Surrogate-model predictions

Calculations on tetragonal BaTiO₃(100) on a NaLuS₂(101̄4) substrate with ML-predicted r²SCAN+rVV10 yield an ideal work of separation of 1.69 J/m2.

With ML-predicted r²SCAN+rVV10, we obtain for TiB(101) on a TaB(010) substrate an ideal work of separation of 5.2 J/m2.

Calculations on Pm-3m TiIr3(110) on Fm-3m Ir(111) with ML-predicted r²SCAN+rVV10 yield an ideal work of separation of 5.02 J/m2.

With ML-predicted r²SCAN+rVV10, we obtain for KNbO₃(010) on a Ba₃V₂O₈(011̄2) substrate an ideal work of separation of 1.07 J/m2.

Calculations on RuAl(110) on a cubic ZnS(100) substrate with ML-predicted r²SCAN+rVV10 (remark: this method failed a lab check: work of separation) yield an ideal work of separation of 2.18 J/m2.

Calculations on Nb(110) on a Hf₃Si₂(100) substrate with ML-predicted r²SCAN+rVV10 yield an ideal work of separation of 3.8 J/m2.

With ML-predicted r²SCAN+rVV10, we obtain for P-3m1 ZrTe2(0001) on P6/mmm LaCu2(10-11) an ideal work of separation of 1.19 J/m2.

With ML-predicted r²SCAN+rVV10, we obtain for TiH₂(101) on a TaN(112̄0) (P6̄2m) substrate an ideal work of separation of 2.88 J/m2.

With ML-predicted r²SCAN+rVV10, we obtain for MgB₂(0001) on a TiGe₂(111) substrate an ideal work of separation of 2.97 J/m2.

With ML-predicted r²SCAN+rVV10, we obtain for P6/mmm NdGa2(0001) on Fm-3m Pb(110) an ideal work of separation of 1.76 J/m2.

With ML-predicted r²SCAN+rVV10, we obtain for Cu(111) on a Cs₂PtC₂(101̄0) substrate (remark: this method failed a lab check: work of separation) an ideal work of separation of 0.59 J/m2.

With ML-predicted r²SCAN+rVV10, we obtain for WSi₂(001) on a Sr₄As₂O(001) substrate (remark: this method failed a lab check: work of separation) an ideal work of separation of 1.19 J/m2.